# Values estimated by a neural network for possibly hypothetical materials (not simulated directly)

With ML-r²SCAN, we obtain for MnBe2CuS4 [I-42m] a bulk modulus of 87 GPa.
With ML-r²SCAN, we obtain for Ni2GaTi3B30 [P1] a bulk modulus of 215 GPa.
Calculations on Zn3Ca2Sr2Si5 [P-6m2] with ML-r²SCAN yield a bulk modulus of 58 GPa.
Calculations on GaInMnY [F-43m] with ML-r²SCAN yield a bulk modulus of 68 GPa.
With ML-r²SCAN, we obtain for AlMn3Sc2 [P63/mmc] a bulk modulus of 73 GPa.
Calculations on RhPd3Ir2GaIn3Zn2 [Pmmm] with ML-r²SCAN yield a bulk modulus of 172 GPa.
Calculations on V6O5F7 [Amm2] with ML-r2SCAN+U yield a bulk modulus of 148 GPa.
Calculations on GaPt2ScSi [P4/nmm] with ML-r²SCAN yield a bulk modulus of 163 GPa.
Calculations on CaMgGeS4 [P21/m] with ML-r²SCAN yield a bulk modulus of 43 GPa.
Calculations on FeBa4Se5 [C2/m] with ML-r²SCAN yield a bulk modulus of 37 GPa.
With ML-r²SCAN, we obtain for In6MoO12 [R-3] a bulk modulus of 174 GPa.
With ML-r2SCAN+U+rVV10, we obtain for C4H20FeN4O18V6 [P-1] a bulk modulus of 35 GPa.
With ML-r²SCAN, we obtain for In2ZnPt2NiBa3 [Amm2] a bulk modulus of 46 GPa.
Calculations on Ir4NiCa15O24 [P2] with ML-r2SCAN+U yield a bulk modulus of 126 GPa.
Calculations on Hf4Ge2N [C2/m] with ML-r²SCAN yield a bulk modulus of 161 GPa.
With ML-r²SCAN, we obtain for Al8ZnY2 [P4/mmm] a bulk modulus of 79 GPa.
Calculations on TaNbCrEr [P4mm] with ML-r²SCAN yield a bulk modulus of 107 GPa.
With ML-r2SCAN+U, we obtain for CoV3Si2Ge6F32 [P-1] a bulk modulus of 18 GPa.
Calculations on Co3TaTi2 [P4/mmm] with ML-r²SCAN yield a bulk modulus of 179 GPa.
Calculations on Mg3Si9Ir2Pd2Pt [Cmmm] with ML-r²SCAN yield a bulk modulus of 139 GPa.
Calculations on CrTbMoO6 [C2/c] with ML-r2SCAN+U yield a bulk modulus of 163 GPa.
Calculations on AgNd3SbTe2As [I-4] with ML-r2SCAN+rVV10 yield a bulk modulus of 64 GPa.
Calculations on PtCo4 [Imma] with ML-r²SCAN yield a bulk modulus of 215 GPa.
Calculations on Mo3V2Ta [P4/mmm] with ML-r²SCAN yield a bulk modulus of 238 GPa.
Calculations on calcium fluoride phosphate (Ca5(PO4)3F) [P-1] with ML-r²SCAN yield a bulk modulus of 88 GPa.
With ML-r²SCAN, we obtain for Au2IrFe4Cr4Nb [I-4m2] a bulk modulus of 143 GPa.
Calculations on MoHf6Ga2 [Fm-3m] with ML-r²SCAN yield a bulk modulus of 122 GPa.
Calculations on Sr2Pt6Si [Pnnm] with ML-r²SCAN yield a bulk modulus of 134 GPa.
With ML-r²SCAN, we obtain for CoPdSi2 [P4/mmm] a bulk modulus of 201 GPa.
With ML-r²SCAN, we obtain for Ta8GaGe14Pd [I-4m2] a bulk modulus of 164 GPa.
Calculations on TaZrGaO6 [P42nm] with ML-r²SCAN yield a bulk modulus of 220 GPa.
With ML-r²SCAN, we obtain for YMnMg5 [P4/mmm] a bulk modulus of 46 GPa.